Estimates, from a fitted model

# ML-estimated band-gap energy [electronvolts]; ML-estimated enthalpy of formation [eV/atom]; ML-estimated highest optical mode frequency [cm⁻¹]; ML-estimated melting point [K]; ML-estimated Debye temperature Θ_D [kelvin]
Al2MoO6 = 3.26, -2.7, 927, 1700, 791
Zn₂AsN₃ = 2.85, -0.20, 845, 1500, 548
Na₂Ge₃MgSe₈ (space group P2₁2₁2₁, no. 19) = 2.28, -0.73, 345, 790, 187
BO8VW2 = 0.96, -2.3, 1160, 1600, 471
SnLaCsS₄ = 2.95, -1.5, 375, 1300, 180
BaSn₀.₉₄Fe₀.₀₆O₃ = 2.88, -2.6, 685, 2000, 495
HoDyO₃ = 5.62, -3.9, 621, 2500, 402
Ga₅Cd₄CsSe₁₂ = 2.28, -0.8, 275, 1200, 193
Ga₅Hg₄CsS₁₂ = 2.62, -0.72, 410, 1100, 202
SmCo₀.₆Fe₀.₄O₂.₉₈₂ = 1.38, -2.7, 673, 1900, 449
PbLa₀.₈Nd₁.₂O₄ = 3.32, -3.0, 555, 1800, 281
CuLaSrS₃ = 2.44, -2.0, 289, 1500, 281
Pb₂SeO = 0.76, -0.80, 243, 1200, 161
Gd₃Eu₂Br₃O₆ = 2.72, -3.3, 581, 1800, 260
Ag₂BaSiS₄ = 2.40, -1.1, 519, 1300, 223
Y0.2Sc0.8N = 1.32, -2.1, 590, 3000, 775